| compound | method | remark | predicted Tauc gap [eV] |
|---|---|---|---|
| a-As9P9Sb13Se69 | ML-r2SCAN with HSE06's shift | a learned potential made the glass; this method failed a lab check | 1.41 |
| a-Ga15Se14Te71 | ML-r2SCAN with HSE06's shift | a learned potential made the glass; this method failed a lab check | 0.64 |
| a-Si0.7Zr0.22Al0.08OxNy (N/(N+O) = 0.17) | ML-r2SCAN with HSE06's shift | a learned potential made the glass; this method failed a lab check | 4.57 |
| a-Y0.78Ta0.14Hf0.08O1.68 | ML-r2SCAN with HSE06's shift | a learned potential made the glass; this method failed a lab check | 5.14 |
| amorphous HfO2/Ta2O5-doped SiO2 (16 mol% HfO2 and 7 mol% Ta2O5) | ML-r2SCAN with HSE06's shift | a learned potential made the glass; this method failed a lab check | 5.53 |
| a-Bi6S62Te32 | ML-r2SCAN with HSE06's shift | a learned potential made the glass; this method failed a lab check | 1.03 |
| a-Si0.75Ba0.25OxNy (N/(N+O) = 0.64) | ML-r2SCAN with HSE06's shift | a learned potential made the glass; this method failed a lab check | 4.29 |
| amorphous Sb4Te82Se14 | ML-r2SCAN with HSE06's shift | a learned potential made the glass; this method failed a lab check | 0.51 |
| amorphous Hf63Nb24N13 oxide | ML-r2SCAN with HSE06's shift | a learned potential made the glass; this method failed a lab check | 4.16 |
| amorphous Ti42As38Se20 | ML-r2SCAN with HSE06's shift | a learned potential made the glass; this method failed a lab check | 2.05 |
| a-Y0.76Si0.24O1.62 | ML-r2SCAN with HSE06's shift | a learned potential made the glass; this method failed a lab check | 5.68 |
| amorphous Ge54Sb16Te30 | ML-r2SCAN with HSE06's shift | a learned potential made the glass; this method failed a lab check | 0.30 |
| a-In12Se60Te28 | ML-r2SCAN with HSE06's shift | a learned potential made the glass; this method failed a lab check | 0.86 |
| a-As45Sb26Se29 | ML-r2SCAN with HSE06's shift | a learned potential made the glass; this method failed a lab check | 0.78 |
| a-Nb0.82Y0.18O2.32 | ML-r2SCAN with HSE06's shift | a learned potential made the glass; this method failed a lab check | 4.26 |
| a-Ge33Se24Te43 | ML-r2SCAN with HSE06's shift | a learned potential made the glass; this method failed a lab check | 0.73 |